ReScN₂ [P6₃/mmc], (112̄0)-oriented surface by ML-r2SCAN meta-GGA => surface energy 1.44 J/m2
Ba3Sr2Cd5O10 [I-42d], O vacancy by an ML model of the study of a defect (r²SCAN, against HSE06's band edges) (remark: further charges may be stable) => defect's formation energy in mid-gap, under the growth that favours it -0.18 eV
BiInZnAs₂Se [Cm], temperature: 300 by ML-r2SCAN meta-GGA => mean lattice thermal conductivity with one isotope of each element at 300 K by the Boltzmann equation in r2SCAN 4.2 W/(m K)
W(110) on Sn-ended SrSnO3(010) (orthorhombic perovskite structure) by ML-r²SCAN+rVV10 with HSE06 band edges => electron barrier 0.32 eV
Os₂InTaGd₆O₁₈ [Amm2], (017)-oriented surface by ML-r2SCAN meta-GGA => ionization energy 5.18 eV
Al₂BeGeN₄ [I4̄2m], (102)-oriented surface by ML-r²SCAN+rVV10 => ionization energy 5.55 eV
LaMgInGe2 [R3] by ML-r2SCAN meta-GGA => electronic permittivity 21.5
P63mc ZnS(0001)A on P63mc BeO(10-10) by ML-r²SCAN+rVV10 with HSE06 band edges => valence offset (film less substrate) 1.89 eV
Hf2Pd3Mg [P-3m1], (01-12) surface by ML-r2SCAN meta-GGA => work function 4.01 eV
Zn₂Be₆Ca₃SeS₁₀ [P4̄3m] by ML-HSE06 hybrid DFT => electronic permittivity 4.66
Al0.875Ga0.125P0.6875Sb0.3125/In0.375Al0.625P on In0.4375Ga0.5625As(001) by ML-HSE06 + spin-orbit coupling (remark: this method failed a lab check) => electron barrier from the first layer into the second 0.03 eV
In₂AlTi₆ [P6̄2m] by ML-r2SCAN meta-GGA => bulk modulus 103 GPa